## P-3m1 MgBe2N2(0001) on I4/mmm Sr3Ti2O7(001)
ML-r2SCAN+rVV10 with HSE06 band edges results
valence band discontinuity ΔE_v (positive if higher in the film): 1.78 eV

## Ba3Ta4O14 (P422)
ML-r2SCAN meta-GGA results
K_0: 148 GPa

## YbCa2O3 (P-3m1), neutral calcium-site vacancy (VCa), Ca-rich
ML-r2SCAN meta-GGA results
energy of formation: 1.77 eV

## P63/mmc AuSn(0001) on Fm-3m PbF2(110)
ML-r2SCAN+rVV10 with HSE06 band edges results
remark: this method failed a lab check
n-type Schottky barrier: 1.91 eV

## Ag2Sb2O7 (Fd-3m)
ML-r2SCAN meta-GGA results
shear modulus: 82 GPa

## amorphous silicon zirconium oxynitride (Si0.75Zr0.25O0.959N0.694)
ML-r2SCAN+rVV10 results
remark: a learned potential made the glass
mass per unit volume: 3.42 g/cc

## amorphous Se0.78Si0.22
ML-HSE06 hybrid DFT results
remark: a learned potential made the glass
predicted band gap excluding tail states: 2.64 eV

## RuCr7Pr8O24 (P-1), (201) facet
ML-r2SCAN+U results
remark: 4f levels left out
ionization energy: 4.58 eV

## MnAlAg3SnS6 (I-42m)
ML-r2SCAN+rVV10 results
static dielectric constant κ: 8.7

## TiSi (210) (FeB structure)/CuAu (101) interface
ML-r2SCAN+rVV10 results
remark: this method failed a lab check
separation work: 2.65 J m⁻²

## In5La3O12 (Ia-3d), (110) facet, from the bulk band edges
ML-r2SCAN meta-GGA results
ionization energy: 6.09 eV

## amorphous Ta0.7Mg0.3O2.05 on InGaP2
ML-r2SCAN with hybrid band edges results
remark: a learned potential made the glass; this method failed a lab check
ΔE_c (insulator relative to the semiconductor): 1.54 eV